Estimates for ideal, clean interfaces

{"formula": "D019 Ti₃Al(101̄0)/cubic TiW(100) [bcc (100)] junction", "xc": "ML-predicted r²SCAN+rVV10", "work per unit area to separate the interface into two free surfaces [J m⁻²]": 4}
{"formula": "Pm-3m Pd3Sn(111) on P63/mmc Ti(0001)", "xc": "ML-predicted r²SCAN+rVV10", "work per unit area to separate the interface into two free surfaces [J m⁻²]": 4.5}
{"formula": "body-centered cubic Ag₃PO₄(110)/sulvanite-type Cu₃TaTe₄(110) junction", "xc": "ML-predicted r²SCAN+rVV10", "work per unit area to separate the interface into two free surfaces [J m⁻²]": 1}
{"formula": "cubic Cu₃Au(100)/hexagonal MgB₂(0001) junction", "xc": "ML-predicted r²SCAN+rVV10", "work per unit area to separate the interface into two free surfaces [J m⁻²]": 4.2}
{"formula": "rhombohedral Bi(0001)/rhombohedral RbTbS₂(101̄1) junction", "xc": "ML-predicted r²SCAN+rVV10", "remark": "this method failed a lab check: work of separation", "work per unit area to separate the interface into two free surfaces [J m⁻²]": 0.3}
{"formula": "hexagonal NiSb(0001)/hexagonal Co(0001) junction", "xc": "ML-predicted r²SCAN+rVV10", "work per unit area to separate the interface into two free surfaces [J m⁻²]": 3.4}
{"formula": "Li(110)/Ta-terminated Ta₂AlC(0001) interface", "xc": "ML-predicted r²SCAN+rVV10", "remark": "this method has passed no lab check, and failed one on pairs that react", "reversible work per unit area to separate the interface into two free surfaces [J m⁻²]": 2.3}
{"formula": "Pm-3m SmRh(111) on P-6m2 WC(10-11)", "xc": "ML-predicted r²SCAN+rVV10", "work per unit area to separate the interface into two free surfaces [J m⁻²]": 3.7}
{"formula": "hexagonal InN(112̄0)/trigonal BaZnO₂(011̄2) junction", "xc": "ML-predicted r²SCAN+rVV10", "work per unit area to separate the interface into two free surfaces [J m⁻²]": 1.7}
{"formula": "orthorhombic BaI₂(001)/rhombohedral RbHoO₂(0001) junction", "xc": "ML-predicted r²SCAN+rVV10", "work per unit area to separate the interface into two free surfaces [J m⁻²]": 0.2}
{"formula": "RuAl(110)/TaN-terminated ε-TaN-type TaN(0001) interface", "xc": "ML-predicted r²SCAN+rVV10", "remark": "this method has passed no lab check, and failed one on pairs that react", "reversible work per unit area to separate the interface into two free surfaces [J m⁻²]": 2.8}
{"formula": "orthorhombic LaRh(010)/cubic AlP(110) junction", "xc": "ML-predicted r²SCAN+rVV10", "remark": "this method failed a lab check: work of separation", "work per unit area to separate the interface into two free surfaces [J m⁻²]": 1.3}
{"formula": "Pm-3n V3Sn(100) on C2/c LiTa3O8(010)", "xc": "ML-predicted r²SCAN+rVV10", "remark": "this method failed a lab check: work of separation", "work per unit area to separate the interface into two free surfaces [J m⁻²]": 2.1}
{"formula": "Al(001) on Sr-ended SrZrO3(010) (orthorhombic perovskite structure)", "xc": "ML-predicted r²SCAN+rVV10", "remark": "this method failed a lab check: a work of adhesion's change between two substrates", "reversible work per unit area to separate the interface into two free surfaces [J m⁻²]": 1.1}
{"formula": "cubic Co₂MnSi(110)/orthorhombic YGe₃(010) junction", "xc": "ML-predicted r²SCAN+rVV10", "work per unit area to separate the interface into two free surfaces [J m⁻²]": 3.4}
{"formula": "MgCu2-type YPt₂(100)/body-centered cubic K(111) junction", "xc": "ML-predicted r²SCAN+rVV10", "work per unit area to separate the interface into two free surfaces [J m⁻²]": 1.2}
{"formula": "cubic Nb₃Ge(100)/tetragonal AlInP₂(100) [zincblende (110)] junction", "xc": "ML-predicted r²SCAN+rVV10", "remark": "this method failed a lab check: work of separation", "work per unit area to separate the interface into two free surfaces [J m⁻²]": 2.5}
{"formula": "I-42m Cu2CdGeTe4(103) on R3m GeTe(11-20)", "xc": "ML-predicted r²SCAN+rVV10", "work per unit area to separate the interface into two free surfaces [J m⁻²]": 0.4}
{"formula": "Pm-3m Po(100) on Fm-3m SrO(100)", "xc": "ML-predicted r²SCAN+rVV10", "remark": "this method failed a lab check: work of separation", "work per unit area to separate the interface into two free surfaces [J m⁻²]": 0.6}
{"formula": "MAX-phase Ti₂GaN(0001)/monoclinic NbAs₂(101̄) junction", "xc": "ML-predicted r²SCAN+rVV10", "work per unit area to separate the interface into two free surfaces [J m⁻²]": 3.4}
{"formula": "orthorhombic Zr₃AlN(010)/monoclinic Cu₆Sn₅(001) junction", "xc": "ML-predicted r²SCAN+rVV10", "work per unit area to separate the interface into two free surfaces [J m⁻²]": 3.3}
{"formula": "Pm-3m ScRh3(111) on Pm-3m NbRh3(111)", "xc": "ML-predicted r²SCAN+rVV10", "work per unit area to separate the interface into two free surfaces [J m⁻²]": 5.3}
{"formula": "Nb(110)/MgF₂(100) interface", "xc": "ML-predicted r²SCAN+rVV10", "remark": "this method failed a lab check: a work of adhesion's change between two substrates", "reversible work per unit area to separate the interface into two free surfaces [J m⁻²]": 0.6}
{"formula": "P63/mmc Nb2AlC(0001) on P6/mmm NbAu2(10-11)", "xc": "ML-predicted r²SCAN+rVV10", "work per unit area to separate the interface into two free surfaces [J m⁻²]": 4.7}
{"formula": "Ni(001)/BeAl₂O₄(100) interface", "xc": "ML-predicted r²SCAN+rVV10", "remark": "this method failed a lab check: a work of adhesion's change between two substrates", "reversible work per unit area to separate the interface into two free surfaces [J m⁻²]": 1.9}
{"formula": "3C-Ag(110)/trigonal Co₂AlSi₂(0001) junction", "xc": "ML-predicted r²SCAN+rVV10", "work per unit area to separate the interface into two free surfaces [J m⁻²]": 2}
{"formula": "body-centered cubic K(111)/hexagonal Ti(0001) junction", "xc": "ML-predicted r²SCAN+rVV10", "work per unit area to separate the interface into two free surfaces [J m⁻²]": 0.9}
{"formula": "cubic MgAu(111)/hexagonal Zr₅Si₃(0001) junction", "xc": "ML-predicted r²SCAN+rVV10", "work per unit area to separate the interface into two free surfaces [J m⁻²]": 3.3}
{"formula": "rhombohedral Ge₄As₂Te₇(0001)/rhombohedral BaTiF₆(101̄0) junction", "xc": "ML-predicted r²SCAN+rVV10", "work per unit area to separate the interface into two free surfaces [J m⁻²]": 0.2}
{"formula": "cubic RuAl(110)/trigonal PtSe₂(0001) junction", "xc": "ML-predicted r²SCAN+rVV10", "work per unit area to separate the interface into two free surfaces [J m⁻²]": 1.5}
{"formula": "Li(110)/PtCoO₂(011̄2) interface", "xc": "ML-predicted r²SCAN+rVV10", "remark": "this method has passed no lab check, and failed one on pairs that react", "reversible work per unit area to separate the interface into two free surfaces [J m⁻²]": 2.7}
{"formula": "tetragonal W₂B(001)/cubic Ir(100) junction", "xc": "ML-predicted r²SCAN+rVV10", "work per unit area to separate the interface into two free surfaces [J m⁻²]": 7.6}